Estimated by a model fitted to DFT

- AlN, molybdenum–zirconium defect pair (Mo$_\text{Al}$–Zr$_\text{Al}$): ML-predicted HSE06 binding energy E$_{b}$ (positive if bound) for Fermi energy at mid-gap -0.21 eV